These calculated values have been blurred a little, so none is exact

formula & system & method & ε(0/-1) referenced to the valence band edge [eV] \\
\hline
monoclinic HfO2 & La occupying one Hf site paired with the O monovacancy at nearest-neighbour distance & approximate HSE06 & 4.66 \\